Output of a DFT surrogate:

Crystal; Space group; System; Functional; Remark; IP [eV]
CaLaSiO3N; P212121; (011) surface; ML-r2SCAN; -; 4.14
Tb₂Y₄Ge₃I₆; No. 1; (1-11) slab; ML-r2SCAN+rVV10; 4f levels left out; 4.26
CaSnO3; R-3; (0001) surface; ML-r2SCAN; -; 4.27
Li₄Zr₃O₈; No. 13; (12-3) slab; ML-r2SCAN; -; 5.91